crystal	symmetry	theory	remark	result
Ti4MnAg5Sn	P4/mmm	ML-r2SCAN	-	predicted band gap 0.00 eV
orthorhombic IrPt₃₁S₃₃(0 1 0) surface	Cmcm	ML-RPBE	-	hydrogen adsorption energy calculated with the RPBE functional -0.33 eV
amorphous Zr47Ta37La16 oxide	-	ML-r2SCAN with HSE06's shift	a learned potential made the glass; this method failed a lab check	predicted E_g (Tauc) 4.93 eV
cubic Mg₄Ni₇Ge₆(1 1 1) surface	Im-3m	ML-RPBE	-	carbon adsorption energy calculated with the RPBE functional 3.00 eV